# Properties predicted by machine learning

Calculations on Y5SiGe2Sb (Cmce) with ML-r2SCAN yield a σ_abs/V for a small spherical nanoparticle in water at λ = 700–1350 nm of 5.31 μm²/μm³. Calculations on Ga5Co4Sn4Te2Pd19 (P-4m2) with ML-r2SCAN yield a σ_abs/V for a small spherical nanoparticle in water at λ = 700–1350 nm of 4.30 μm²/μm³. With ML-r2SCAN, we obtain for Al5CrSc (P4/mmm) a σ_abs/V for a small spherical nanoparticle in water at λ = 700–1350 nm of 5.09 μm²/μm³. With ML-r2SCAN, we obtain for Au4Pt10BiGa3 (R-3m) a σ_abs/V for a small spherical nanoparticle in water at λ = 700–1350 nm of 4.03 μm²/μm³. Calculations on Os2LaSi2 (I4/mmm) with ML-r2SCAN yield a σ_abs/V for a small spherical nanoparticle in water at λ = 700–1350 nm of 9.3 μm²/μm³. Calculations on Rh5CuMg6 (Amm2) with ML-r2SCAN yield a σ_abs/V for a small spherical nanoparticle in water at λ = 700–1350 nm of 5.59 μm²/μm³. Calculations on Pt6FeMg5 (Immm) with ML-r2SCAN yield a σ_abs/V for a small spherical nanoparticle in water at λ = 700–1350 nm of 4.26 μm²/μm³. With ML-r2SCAN, we obtain for InAu2Ni2 (C2/m) a σ_abs/V for a small spherical nanoparticle in water at λ = 700–1350 nm of 5.98 μm²/μm³. Calculations on GaZnY2Ge2 (Pmm2) with ML-r2SCAN yield a σ_abs/V for a small spherical nanoparticle in water at λ = 700–1350 nm of 5.25 μm²/μm³. Calculations on Mn10Co3Ir2Au9 (P-6m2) with ML-r2SCAN yield a σ_abs/V for a small spherical nanoparticle in water at λ = 700–1350 nm of 4.50 μm²/μm³. With ML-r2SCAN, we obtain for Ta6Ti3Mn3AlAg2 (P4/mmm) a σ_abs/V for a small spherical nanoparticle in water at λ = 700–1350 nm of 3.89 μm²/μm³. With ML-r2SCAN, we obtain for InZn2Mn3Yb2 (C2) a σ_abs/V for a small spherical nanoparticle in water at λ = 700–1350 nm of 5.05 μm²/μm³. With ML-r2SCAN, we obtain for Ni33Cr2Zn3Ta2 (C2) a σ_abs/V for a small spherical nanoparticle in water at λ = 700–1350 nm of 3.19 μm²/μm³. Calculations on Pd28Ni3Cu3 (Amm2) with ML-r2SCAN yield a σ_abs/V for a small spherical nanoparticle in water at λ = 700–1350 nm of 3.17 μm²/μm³. Calculations on Pd4BaN2 (Cmmm) with ML-r2SCAN yield a σ_abs/V for a small spherical nanoparticle in water at λ = 700–1350 nm of 8.7 μm²/μm³. Calculations on Sr2YPaCo6Ni (P6/mmm) with ML-r2SCAN yield a σ_abs/V for a small spherical nanoparticle in water at λ = 700–1350 nm of 4.55 μm²/μm³. With ML-r2SCAN, we obtain for Mn2Ni3Zn (P4/mmm) a σ_abs/V for a small spherical nanoparticle in water at λ = 700–1350 nm of 6.41 μm²/μm³. With ML-r2SCAN, we obtain for Cu3Zn6CaBa (I4/mmm) a σ_abs/V for a small spherical nanoparticle in water at λ = 700–1350 nm of 3.73 μm²/μm³. Calculations on Tl7Pd29 (P2_1/c) with ML-r2SCAN yield a σ_abs/V for a small spherical nanoparticle in water at λ = 700–1350 nm of 4.14 μm²/μm³. Calculations on Pt6CuAlMg4 (Pmc2_1) with ML-r2SCAN yield a σ_abs/V for a small spherical nanoparticle in water at λ = 700–1350 nm of 4.91 μm²/μm³. Calculations on PtCr2V3 (I4/mmm) with ML-r2SCAN yield a σ_abs/V for a small spherical nanoparticle in water at λ = 700–1350 nm of 3.92 μm²/μm³. Calculations on ScYTe2 (P4/mmm) with ML-r2SCAN+rVV10 yield a σ_abs/V for a small spherical nanoparticle in water at λ = 700–1350 nm of 18.4 μm²/μm³. With ML-r2SCAN, we obtain for Pd12MgSc3 (P4/mmm) a σ_abs/V for a small spherical nanoparticle in water at λ = 700–1350 nm of 6.67 μm²/μm³. With ML-r2SCAN, we obtain for Ag4Pd2Y (Pmma) a σ_abs/V for a small spherical nanoparticle in water at λ = 700–1350 nm of 5.30 μm²/μm³. With ML-r2SCAN+rVV10, we obtain for Cd4TeSeO2 (I-42m) a σ_abs/V for a small spherical nanoparticle in water at λ = 700–1350 nm of 2.18 μm²/μm³. Calculations on CrZrRhAu (F-43m) with ML-r2SCAN yield a σ_abs/V for a small spherical nanoparticle in water at λ = 700–1350 nm of 6.65 μm²/μm³. With ML-r2SCAN, we obtain for Al13O20 (C2/m) a σ_abs/V for a small spherical nanoparticle in water at λ = 700–1350 nm of 4.17 μm²/μm³. With ML-r2SCAN, we obtain for BiNi16La3Ba8Sb12 (P-6m2) a σ_abs/V for a small spherical nanoparticle in water at λ = 700–1350 nm of 7.83 μm²/μm³. With ML-r2SCAN, we obtain for GaCoP (R3m) a σ_abs/V for a small spherical nanoparticle in water at λ = 700–1350 nm of 6.90 μm²/μm³. With ML-r2SCAN, we obtain for PdRh2Y2 (Immm) a σ_abs/V for a small spherical nanoparticle in water at λ = 700–1350 nm of 4.90 μm²/μm³. With ML-r2SCAN, we obtain for ZnScY (Pnma) a σ_abs/V for a small spherical nanoparticle in water at λ = 700–1350 nm of 5.22 μm²/μm³. Calculations on Ta6C4Ga (Cmcm) with ML-r2SCAN yield a σ_abs/V for a small spherical nanoparticle in water at λ = 700–1350 nm of 4.48 μm²/μm³.